Ni3Rh13Cu2 in P31m
functional: ML-r²SCAN
energy advantage of parallel spin alignment over the best alternative arrangement: 1 meV per magnetic atom

monoclinic FCu<sub>3</sub>P<sub>2</sub> in #11
functional: ML-r2SCAN+rVV10
energy advantage of parallel spin alignment over the best alternative arrangement: -2 meV per magnetic atom

orthorhombic MnCoF<sub>5</sub> in #55
functional: ML-r2SCAN+U
energy advantage of parallel spin alignment over the best alternative arrangement: -46 meV per magnetic atom

orthorhombic HgCo<sub>2</sub>Se<sub>3</sub>S in #44
functional: ML-r²SCAN
energy advantage of parallel spin alignment over the best alternative arrangement: -6 meV per magnetic atom

Na11Mg11Fe3AlO3F39 in P1
functional: ML-r²SCAN
energy advantage of parallel spin alignment over the best alternative arrangement: -23 meV per magnetic atom

monoclinic Zn<sub>7</sub>GdZr<sub>2</sub>Ti<sub>6</sub>O<sub>23</sub>N in #8
functional: ML-r²SCAN
energy advantage of parallel spin alignment over the best alternative arrangement: 0 meV per magnetic atom

rhombohedral Cd<sub>3</sub>Mn<sub>3</sub>V<sub>4</sub>O<sub>16</sub> in #155
functional: ML-r2SCAN+U
energy advantage of parallel spin alignment over the best alternative arrangement: -3 meV per magnetic atom

SrReO3 in Pnma
functional: ML-r²SCAN
energy advantage of parallel spin alignment over the best alternative arrangement: -337 meV per magnetic atom